ordered SrSe₀.₂S₀.₈ (space group C2/m); ML-r2SCAN; valence-band hole effective mass 0.90 m_0